Within ML-r²SCAN+rVV10, the (001) surface of orthorhombic CaSnO2 (#59) is found to have an E_surf of 0.32 J m-2.
a film of body-centered cubic Li(110) on orthorhombic YF3(010) was studied in ML-r²SCAN+rVV10 (remark: this method failed a lab check), where its work of separation W_sep equals 0.48 J m-2.
Within ML-r²SCAN+rVV10, amorphous Mg18S82 (remark: a learned potential made the glass) is found to have a formation energy per atom of -0.39 eV atom⁻¹.
Within an ML model of a dielectric-dependent hybrid with spin–orbit coupling, La0.5Y0.5Al0.5Sc0.5O3/NaSbO3 on SrGeO3(001) (remark: this method failed a lab check) is found to have a hole barrier from La0.5Y0.5Al0.5Sc0.5O3 into NaSbO3 of 0.94 eV.
Within ML-r²SCAN on a learned potential's paths, migration of the Co interstitial in triclinic Gd4CoAt5 (#2) (path: the easiest) is found to have an E_m of 0.95 eV.
Within ML-r2SCAN, trigonal SrGdSiH (#156) is found to have an effective mass of electrons of 0.50 m_0.
A dilute Ga impurity in bcc Cr was studied in ML-r2SCAN, where its heat of solution with respect to the pure elemental solute equals -0.15 eV.
The (100) surface of PrY4CuSi4O15 (P-1) was studied in ML-r2SCAN (remark: 4f levels left out), where its E_vac − E_VBM equals 4.67 eV.
Within ML-r²SCAN+rVV10, amorphous Ba55Si45 oxynitride with 44% N (remark: a learned potential made the glass) is found to have an E of 59 GPa.
Within ML-r2SCAN, hexagonal Ba2C12HF (#187) is found to have a modulus of rigidity of 84 GPa.
Within ML-r²SCAN+rVV10, P42/mnm CoGa3(100) on Pnma YScO3(100) (remark: this method failed a lab check) is found to have a work of separation W_sep of 1.36 J m-2.
Within ML-r²SCAN+rVV10, the (111) surface of orthorhombic NaOCN (#63) is found to have an E_surf of 0.33 J m-2.
Within ML-HSE06 with spin–orbit coupling, Al0.125Ga0.875As0.6875Sb0.3125/In0.375Al0.625As0.875Sb0.125 on InP(001) (remark: this method failed a lab check) is found to have an electron barrier from Al0.125Ga0.875As0.6875Sb0.3125 into In0.375Al0.625As0.875Sb0.125 of 0.21 eV.
orthorhombic Sc2SiO5 (#63) was studied in ML-r2SCAN, where its estimated energy band gap equals 4.73 eV.
Within ML-r2SCAN, the Ti3Pt5–SiGe(100) interface is found to have a specific interface energy γ_i of 0.54 J m-2.
Within ML-r2SCAN, the (12-2) surface of monoclinic Fe5CoAl6 (#10) is found to have an E_surf of 1.97 J m-2.
Within ML-HSE06, triclinic La8Ti3Sn3O24 (#1) is found to have an estimated energy band gap of 4.71 eV.
Within ML-r²SCAN+rVV10, an Al(111) coating on SiO2(001) (α-cristobalite type) (remark: this method failed a lab check) is found to have a work of separation W_sep of 1.60 J m-2.
Within ML-r2SCAN, Tc in Au at 600 K is found to have a segregation free energy at grain boundaries (ΔF_seg) of -0.10 eV.
Within ML-r2SCAN, tetragonal TbZnAsO (#129) is found to have a modulus of rigidity of 40.9 GPa.
WS2 monolayer/CuZn(110) was studied in ML-r²SCAN+rVV10, where its work of adhesion W_adh for rigid separation equals 0.53 J m-2.
The (001) surface of tetragonal Sr4ZnTe5 (#139) (from the bulk band edges) was studied in ML-HSE06, where its E_vac − E_VBM equals 5.03 eV.
Within ML-r2SCAN, YAu on Si(111), with segregated As is found to have a specific interface energy γ_i of -0.02 J m-2.
the InAsP (56.25% P)–In0.625Al0.125Ga0.25As heterointerface on InP(001) was studied in ML-HSE06 with spin–orbit coupling (remark: this method failed a lab check), where its hole barrier from InAs0.4375P0.5625 into In0.625Al0.125Ga0.25As equals -0.12 eV.